| compound | space group | functional | highest longitudinal phonon frequency at gamma [cm-1] |
|---|---|---|---|
| In3AlSb4 | I-42m | ML-r²SCAN+rVV10 | 305 |
| CuF₃ | Im3̄ | ML-r2SCAN meta-GGA | 621 |
| Gd₂GeO₅ | P2₁/c | ML-r2SCAN meta-GGA | 852 |
| B₂TiO₅ | Cmcm | ML-r2SCAN meta-GGA | 1372 |
| Ca₂SbVO₆ | Cmc2₁ | ML-r2SCAN meta-GGA | 859 |
| MgBi2TiO6 | R3 | ML-r2SCAN meta-GGA | 718 |
| HgMg₂S₃ | Cc | ML-r²SCAN+rVV10 | 401 |
| Ti₄Tl₂O₉ | P1̄ | ML-r2SCAN meta-GGA | 920 |
| Fr6OCl4 | R-3c | ML-r²SCAN+rVV10 | 283 |
| alpha-SrGeP₂O₈ | - | ML-r2SCAN meta-GGA | 1236 |
| PF₃ | Pnma | ML-r2SCAN meta-GGA | 915 |
| BeK₂F₄ | Pnma | ML-r2SCAN meta-GGA | 919 |